Calculated results with some random noise added

## α-Al2O3, 1NN complex of C substituting for O with the N_O substitutional defect
approximate HSE06 results
complex binding energy for total charge +1: 2.58 eV

## monoclinic ZrO2, nearest-neighbour pair of a single Nb atom replacing Zr and substitutional La on the Zr site
approximate HSE06 results
remark: the host may rearrange around La_Zr–Nb_Zr(+2)
ε(+2/+1) − E_V: 0.28 eV

## molybdenite (MoS2) (P63/mmc), substitutional C on the S site in the first coordination shell of C substituting for S
approximate HSE06 results
neutral binding energy: 1.03 eV

## wurtzite GaN, B on Ga's site next to a vacancy of Ga
approximate HSE06 results
remark: B_Ga–v_Ga can rearrange into a lower defect
transition level above valence band (-1/-2): 2.13 eV